1. Al₂Sr₈Ti (space group #12): ML-r2SCAN meta-GGA shear modulus of elasticity 11.1 GPa